These calculated values have been blurred a little, so none is exact

{"formula": "corundum (Al2O3)", "case": "nearest-neighbour configuration of one Zn atom in place of a host Al atom and a single Zn atom replacing Al", "xc": "approximate HSE06", "charge-conserving binding energy for Zn_Al(0) + Zn_Al(+1) → Zn_Al–Zn_Al(+1) [eV]": 0.26}
{"formula": "3C-SiC", "case": "extra, interstitial hydrogen atom beside a missing carbon atom", "xc": "approximate HSE06", "stabilization energy of the pair in v_C(+2) + H_i(-1) → v_C–H_i(+1) [eV]": 2.83}
{"formula": "monoclinic HfO2", "case": "C on O's site next to Si on Hf's site", "xc": "approximate HSE06", "charge-neutral pair binding energy [eV]": 2.2}